# Predictions of a model fitted to DFT for real and hypothetical materials (not first-principles results)

crystal  space group  functional  remark  result
CoLi<sub>4</sub>Mo<sub>4</sub>O<sub>15</sub>  C2  ML-r2SCAN+U  -  hole effective mass m<sub>h</sub>* 15.3 mₑ
BaO<sub>3</sub>Pd<sub>2</sub>  I4<sub>1</sub>/amd  ML-hybrid DFT (HSE06)  -  estimated band gap E<sub>g</sub> 2.78 eV
non-crystalline germanium-arsenic-antimony-sulfur (4 at.% Ge, 15 at.% As, 25 at.% Sb and 56 at.% S)  -  ML-r2SCAN+D3  a learned potential made the glass  formation energy -0.15 eV atom⁻¹
Sr(111) coating on OsB<sub>2</sub>(110)  -  ML-r2SCAN+rVV10  this method failed a lab check  interfacial cleavage energy 2.57 J m⁻²